Estimates, from a fitted model

Chapter 3 focuses on Tl₂CeP₂O₇, with an ML-estimated forbidden gap of 3.35 electronvolts.